Cr<sub>15</sub>KCs<sub>2</sub>S<sub>24</sub> in #71, at 300 K | ML-DFT (r2SCAN) | lattice component of thermal conductivity (κ<sub>l</sub>): 5.5 W/(m·K)
VCrSc<sub>2</sub>S<sub>6</sub> in #14 | ML-DFT (r2SCAN) | total magnon bandwidth W<sub>mag</sub>: 52 meV